Neural-network predictions for real and hypothetical materials (not calculations):

TbZnHf (space group P63/mmc) by ML-DFT-r2SCAN (remark: 4f levels left out) → predicted electronic band gap 0.00 eV
Ti6Sb6P2Ir3Rh4 (space group Pm) by ML-DFT-r2SCAN → predicted electronic band gap 0.00 eV